Predictions of a model fitted to DFT for known or invented materials

We ran ML-r2SCAN+U on Li20YMn6Ge8W3O42 (P-1) and found that its average electron effective mass is 1.82 mₑ.
When Bi(01-12)/Zn2SnO4(001) [spinel (100)] is calculated with ML-r2SCAN+rVV10 (remark: this method failed a lab check), the work of separation per unit area is 0.71 J m-2.
We ran ML-r²SCAN on the (100) surface of Ag2 Ga9 La3 (Immm) and found that its surface energy γ is 0.99 J m-2.
When the (113) surface of Ir2 Sc2 Ti1 (P4/nmm) is calculated with ML-r2SCAN+rVV10, the work function Φ is 3.76 eV.
We ran ML-r²SCAN on amorphous Si21.2La15.7Ti2.4O40.7N20 (remark: a learned potential made the glass) and found that its predicted electronic band gap taking tail states into account is 2.68 eV.
We ran ML-r2SCAN+rVV10 on amorphous Zr16Hf14.3Si3O66.7 (remark: a learned potential made the glass) and found that its energy of formation from the elements is -3.63 eV/atom.
When Bi on Te's site in MgCd3Te4 (P-43m) is calculated with an ML model of the study of a defect (r2SCAN+rVV10, against HSE06's band edges, with one trapped carrier's self-interaction removed) (remark: further charges may be stable), the defect formation energy E_f (E_F at midgap, most favorable chemical potentials) is 1.11 eV.
We ran ML-r²SCAN on Ac3 Au1 Ga3 La1 Ti12 (I-4m2) and found that its α_V/3 at room temperature is 9.7 ×10⁻⁶ K⁻¹.